Formula	Symmetry	System	Theory	Remark	Result
Ho2Mg5ZnHg	I4/mmm	-	ML-GGA-PBEsol	-	enthalpy of formation -0.20 eV per atom
a-Sn16.5Zr12In5.8O65.7	-	-	ML-r2SCAN+rVV10	a learned potential made the glass	elastic modulus 127 GPa
orthorhombic SrCa7In2O11	#25	-	ML-r²SCAN	-	shear modulus G 68 GPa
monoclinic KYbSiS4	#4	Yb(i) center, at the allowed chemical potentials that minimize its formation energy	ML-r2SCAN+rVV10 with HSE06 band edges	further charges may be stable	energy of defect formation with the Fermi level at the gap centre 1.48 eV
KBa2O(TaO4)	I4/mcm	-	ML-HSE	-	enthalpy of formation -2.75 eV per atom
rhombohedral Bi	#166	La at infinite dilution	ML-r2SCAN+rVV10	-	solution energy relative to the elemental solute -1.31 eV
Fm-3m Co2FeAl(111) on Ia-3 Dy2O3(110)	-	-	ML-r2SCAN+rVV10 with HSE06 band edges	this method failed a lab check; 4f levels left out	Schottky barrier Φn 1.60 eV
LaAl0.75Sc0.25O3/SrHfO3 heterostructure on SrTiO3(001)	-	-	an ML model of a dielectric-dependent hybrid + SOC	this method failed a lab check	CBO (SrHfO3 relative to LaAl0.75Sc0.25O3) -0.14 eV
orthorhombic Hg3CdTe4	#31	(230) slab	ML-RPBE	-	workfunction 4.72 eV
Li3InI6	C2	-	ML-HSE	-	estimated band gap 2.72 eV
GaP0.1875Sb0.8125/InAs0.5P0.5 on GaAs(001)	-	-	ML-HSE06 + SOC	this method failed a lab check	VBO (GaP0.1875Sb0.8125 relative to InAs0.5P0.5) 0.83 eV
Ca3As2	Ia-3	-	ML-r2SCAN+rVV10	without LO-TO splitting	highest-frequency Γ mode without LO–TO splitting 237 cm-1